Values estimated by a neural network for real and hypothetical materials

[ML-r²SCAN] Au12Ag5Ti2Mg8Hf3 (P63mc): estimated bandgap = 0.00 eV
[ML-r²SCAN] Al4MgO7 (C2/c) (remark: without LO-TO splitting): highest optical phonon frequency at Γ = 953 cm^-1
[ML-r²SCAN] Rh2Ge contact to β-Ga2O3(100): interfacial energy γ = 1.83 J/m2
[ML-r²SCAN+rVV10 with HSE06 band edges] Fm-3m Rb2PbCl6(111) on Pnma TcP3(100): VBO (Rb2PbCl6 relative to TcP3) = -1.71 eV
[ML-HSE06] YZr2Co2NiSb3 (Imm2), (101) surface, from the bulk band edges: ionisation energy = 4.19 eV
[ML-r²SCAN+rVV10] (100)-oriented SnBrF3 surface (Cmc21): surface energy = 0.12 J/m2
[ML-r²SCAN] (111)-oriented Ga5Ru12V6Ge surface (Pmmm): surface energy = 2.70 J/m2
[ML-r²SCAN with HSE06 band edges] NbLaCa2O6 (R3), chromium atom occupying a niobium lattice site (remark: further charges may be stable): E(0/-) - E_VBM = 2.12 eV